At the ML-r²SCAN on a learned potential's paths level, oxygen vacancy (V(O)) diffusion in Sr2Ge3O8 (C2/m) (ion charge: -2, path: the easiest) shows an Em of 0.7 eV.
At the ML-r²SCAN+rVV10 with HSE06 band edges level, Fm-3m MgO(100) on I4/mmm K2MgH4(001), fit 2 shows a hole barrier from MgO into K2MgH4 of -1.0 eV.